Estimates from a network trained on simulations for materials that may not exist (not simulated directly):

Compound	Space group	Functional	Remark	Result
Au(001) in contact with CaO(001) (rock salt structure)	-	ML-r²SCAN+rVV10	this method failed a lab check	ideal work of separation 0.87 J/m^2
P63/mmc NiSb(10-11) on Pnma GdGaO3(001)	-	ML-r²SCAN+rVV10 with HSE06 band edges	this method failed a lab check; 4f levels left out	n-type barrier height 2.61 eV
a-(Al2O3)0.43(SiO2)0.438(Na2O)0.133	-	ML-r²SCAN+rVV10	a learned potential made the glass	mass density 2.65 g/cm³
(110) BaLaMg4 surface	F-43m	ML-DFT (r2SCAN)	-	WF 3.10 eV